# Machine-learning estimates (not calculations)

Compound	Space group	Method	Formation energy [eV per atom]
Nb6Mo4W2O33	C2/m, No. 12	ML-r²SCAN+D4	-2.5